* AlAgSeS (space group R3m, #160): ML-r2SCAN+rVV10 shear modulus G 18.6 GPa
* interface of Si<sub>0.4375</sub>Ge<sub>0.5</sub>Sn<sub>0.0625</sub> with Si<sub>0.6875</sub>Ge<sub>0.1875</sub>Sn<sub>0.125</sub>, pseudomorphic on Si(110): ML-HSE06 + spin-orbit coupling (remark: this method failed a lab check) conduction-band offset (second layer minus the first layer) -0.14 eV
* Rb<sub>2</sub>NaTc<sub>3</sub>O<sub>12</sub> (space group I4<sub>1</sub>/amd, #141): ML-DFT-r2SCAN m<sub>e</sub>* 6.8 m0
* IrO<sub>2</sub>/AlGaAs<sub>2</sub>(001) Schottky junction: ML-DFT-r2SCAN interfacial energy per unit area (γ<sub>int</sub>) -4.16 J m-2
* GaZr<sub>3</sub>F<sub>15</sub> (space group P1, #1): ML-DFT-r2SCAN high-frequency relative permittivity 2.46
* amorphous Zn48Sn37N15 oxide: ML-DFT-r2SCAN (remark: a learned potential made the glass) static dielectric constant 14.1
* ordered Ge<sub>0.25</sub>Si<sub>0.75</sub>O<sub>2</sub> (space group P3<sub>2</sub>21, #154), In dopant on a Ge site: ML-DFT-HSE06 (remark: further charges may be stable) acceptor level (0/-) above E<sub>v</sub> 1.73 eV
* Hf<sub>2</sub>ZrN<sub>2</sub> (space group R-3m, #166): ML-DFT-r2SCAN α<sub>V</sub>/3 at 300 K 6.2 10⁻⁶/K
* ZrW<sub>2</sub>O<sub>8</sub>(0001) (space group P-31c, #163), from the bulk band edges: ML-r2SCAN+rVV10 ionization potential 9.42 eV
* TaC on O-terminated diamond(110): ML-DFT-r2SCAN interfacial energy per unit area (γ<sub>int</sub>) -0.86 J m-2
* a-La<sub>0.8</sub>Si<sub>0.2</sub>O<sub>0.67</sub>N<sub>0.62</sub>: ML-r2SCAN with HSE06's shift (remark: a learned potential made the glass; this method failed a lab check) estimated optical band gap (Tauc) 3.03 eV
* V<sub>8</sub>Ge<sub>4</sub>PC (space group P-62m, #189): ML-DFT-r2SCAN shear modulus G 110 GPa
* a-TiO<sub>2</sub>–Nb<sub>2</sub>O<sub>5</sub> (81.7 mol% TiO<sub>2</sub>, 18.3 mol% Nb<sub>2</sub>O<sub>5</sub>): ML-r2SCAN+rVV10 (remark: a learned potential made the glass) Young's modulus E 104 GPa
* GaSe(0001) [P6<sub>3</sub>/mmc] with a cubic Ni<sub>3</sub>Ge(100) overlayer: ML-r2SCAN+rVV10 with HSE06 band edges (remark: this method failed a lab check) n-type SBH 0.71 eV
* amorphous Bi85Y15 oxynitride with 80% N: ML-r2SCAN with HSE06's shift (remark: a learned potential made the glass; this method failed a lab check) estimated optical band gap (Tauc) 1.71 eV
* ScAg4 on Ga2AsSb(001): ML-DFT-r2SCAN interfacial energy per unit area (γ<sub>int</sub>) 0.24 J m-2